compound	symmetry	theory	result
Ba8Zr3Ti4SiN16	P4mm	ML-HSE06	α<sub>e</sub> 65.7 Å³ per formula unit
MoNi<sub>4</sub>Ru	R3m	ML-r2SCAN	magnetic moment per atom 0.206 Bohr magnetons per atom
CuPd<sub>7</sub>S<sub>8</sub>	Pm	ML-r2SCAN	ρ 6.35 g/cm³
YCrAsO<sub>6</sub>	Cc	ML-r²SCAN+U	magnetic moment per atom 0.072 Bohr magnetons per atom
Ti2IrGa3	Cmmm	ML-r2SCAN	L* (CIELAB colour) 76.8
Y<sub>5</sub>Zr<sub>2</sub>Ti<sub>2</sub>Cu<sub>3</sub>Au<sub>2</sub>	P2	ML-r2SCAN	total solar absorptance of an opaque surface 41.8 %
Al<sub>2</sub>Pd<sub>12</sub>Pt<sub>4</sub>Rh<sub>3</sub>W<sub>3</sub>	Cm	ML-r2SCAN	transverse sound velocity 2.47 km/s
Ti(NO4)F	C2/c	ML-r²SCAN+SOC	spin-splitting energy ΔE (CB) 0.0 meV